Formula & Symmetry & Case & Functional & Remark & Result \\
\hline
Ra$_{3}$Se$_{2}$S & P$\bar{3}$m1 & (01$\bar{1}$3) facet, from the bulk band edges & ML-HSE06 & - & ionization energy 4.80 eV \\
a-ZrO$_{2}$ with a crystalline TiScC$_{2}$ metal gate & - & - & ML-r²SCAN & a learned potential made the glass; this method failed a lab check & WF_eff 3.62 eV \\
Y3Ni8Pt & R3m & - & ML-r²SCAN & - & bulk modulus K 149 GPa \\
columbium & Im$\bar{3}$m & Ti in dilute solid solution & ML-r²SCAN & - & enthalpy of solution from the pure element 0.20 eV \\
ZnCu$_{2}$O$_{4}$ & P$\bar{6}$ & (10$\bar{1}$0) facet & ML-r²SCAN & - & surface energy per unit area 0.77 J/m² \\
Tl impurity in Al at T = 700 K & - & - & ML-r²SCAN & - & Gibbs free energy of grain boundary segregation -0.75 eV \\
HfKCsTe$_{3}$ & P2$_{1}$ & (001) facet, from the bulk band edges & ML-HSE06 & - & ionization energy 3.71 eV \\
glassy Se$_{33}$Sn$_{67}$ & - & - & ML-r²SCAN+rVV10 & a learned potential made the glass & E$_{form}$ -0.10 eV per atom \\
glassy Si$_{0.71}$Y$_{0.22}$La$_{0.07}$O$_{1.855}$ & - & - & ML-r²SCAN & a learned potential made the glass & E$_{form}$ -3.16 eV per atom \\
Ba2ScO3F & P4/nmm & - & ML-HSE06 & - & estimated E$_{g}$ 5.07 eV \\
amorphous W52Ba48 oxide & - & - & ML-r²SCAN & a learned potential made the glass & static relative permittivity 10.9 \\
Al3Sc(111) on TiO2-ended BaTiO3(001) (cubic perovskite structure) & - & - & ML-r²SCAN+rVV10 & this method failed a lab check & ideal work of separation (W$_{sep}$) 1.74 J/m² \\
VGeTe$_{3}$ (2L) & - & - & ML-r²SCAN+rVV10 & this method failed a lab check & interfacial work of separation 0.299 J/m² \\
Sn(100) on ScB2(10−11) (aluminium diboride structure) & - & - & ML-r²SCAN+rVV10 & this method failed a lab check & ideal work of separation (W$_{sep}$) 1.84 J/m² \\
ScSi$_{5}$ & P6/mmm & (10$\bar{1}$0) facet & ML-r²SCAN & - & surface energy per unit area 0.90 J/m² \\
Rb2Ba2ZrTiTa2O12 & R-3m & - & ML-r²SCAN & - & electronic contribution to the dielectric constant from r2SCAN 5.00 \\